Estimates, from a fitted model

ML-estimated highest phonon frequency [THz]
YMnSe₃ 7.0
Cs4Te16Pt3 5.6
Ag₆Cu₉P₈O₃₂ 34
K₂AlAgH₆ 49
Sc₁.₇₂Fe₀.₂₈TiO₅ (Cmcm) 24
Rb₂CoO₂ 18
SrGaO3 19
Mn₆Al₃Te₂As₃O₂₅ 28
RbY₂O₄ 19
CrO₇TiW (P-1) 29
FeAlF₆ (R-3) 20
PbICl 5.8
KCr(SiO3)2 31
La₃YAs₃P 7.7
Cd₆InAs₅ 6.2
K2Si2Ge 14
HoGeSi 11
Ta₂FeF₁₂ 22
Dy2CdMnO6 20
Cs₂LiB(ON)₆ 61
Ni23Nb6 8.2
Tl₂CdAg₂S₃ 8.4
Zn(LaS₂)₂ 11
Ca(BrO3)2 25
Lu₀.₉₄Cr₀.₀₆H₁.₉₆N₀.₀₂ 39
Zr5CoGeO13 24
Cd₃In₂Cl₃F₉ 15
BaB₂ 25
Cd₂TiBr₈(H₂O)₆ 80
BeSiP₂ 18
Na₂RhC₂ 54
AgFeSb 6.2